Estimated by a model fitted to DFT

1. bixbyite In2O3, Zn occupying one In site paired with an extra Ni atom between lattice sites at nearest-neighbour distance: surrogate HSE06 binding energy (positive if they attract) (Zn_In(0) + Ni_i(+2) → Zn_In–Ni_i(+2)) 0.78 eV
2. anatase TiO2, Ba_Ti-S_O complex: estimated HSE06 energy released by the reaction Ba_Ti(-2) + S_O(+2) → Ba_Ti–S_O(0) 0.95 eV
3. α-quartz SiO2, complex of Li substituting for Si and the Y-on-Si substitution at nearest-neighbour separation: estimated HSE06 binding energy (attraction positive) for Li_Si(-1) + Y_Si(-1) → Li_Si–Y_Si(-2) 1.37 eV
4. rutile SnO2 (space group P42/mnm), C_Sn-Si_Sn pair: ML-HSE06 binding energy in the neutral charge state 0.66 eV
5. wurtzite AlN, Mo at an Al site beside Mg on the Al site: surrogate HSE06 (remark: shallow levels aren't counted) -1/-2 level relative to the VBM 5.2 eV
6. Sc2O3, +2 state of interstitially diffusing Pd, bixbyite: ML-estimated HSE06 activation energy for migration 1.88 eV
7. diamond, interstitial Co as a nearest neighbour of As substituting for C: estimated HSE06 association energy for As_C(+1) + Co_i(+1) → As_C–Co_i(+2) -1.46 eV
8. 4H-SiC (space group P63mc), complex of a Ga_Si substitution and Pt replacing a C atom: ML-predicted HSE06 (remark: shallow levels aren't counted) transition level above valence band (+3/+1) 0.52 eV
9. ZnSe, Mo on interstitial sites [+3], zinc-blende: surrogate HSE06 rate-limiting migration barrier 1.41 eV
10. wurtzite ZnO, single Cu interstitial adjacent to the Mn_i defect: surrogate HSE06 (remark: shallow levels aren't counted) (+3/+2) level measured from the valence band maximum 1.07 eV
11. hexagonal La2O3, substitutional Cu on the La site as a nearest neighbour of substitutional F on the O site: surrogate HSE06 (remark: shallow levels aren't counted) +1/0 thermodynamic level (from VBM) 1.38 eV
12. quartz-type GeO2, nearest-neighbor pair of an Y_Ge substitution and Mg on the Ge site: surrogate HSE06 (remark: shallow levels aren't counted) position of the +1/0 level above the VBM 1.57 eV
13. Hf0.5Zr0.5O2 in hafnia's polar orthorhombic form, with Hf and Zr in alternate (001) planes, aluminum atom occupying a hafnium site paired with beryllium on the hafnium site: estimated HSE06 charge-conserving binding energy for Al_Hf(0) + Be_Hf(+1) → Al_Hf–Be_Hf(+1) 1.35 eV
14. monoclinic ZrO2 (space group P21/c), extra Cl atom between lattice sites in the first coordination shell of Sc substituting for Zr: surrogate HSE06 (remark: shallow levels aren't counted) transition level for 0/-1 relative to the VBM 2.68 eV
15. corundum (Al2O3), nearest-neighbour configuration of C occupying one O site and one P atom in place of a host Al atom: estimated HSE06 (remark: shallow levels aren't counted) transition level above valence band (+4/+2) 2.13 eV
16. tetragonal SrTiO3, Al_Sr-P_Ti complex: ML-predicted HSE06 association energy for Al_Sr(+1) + P_Ti(-1) → Al_Sr–P_Ti(0) 0.22 eV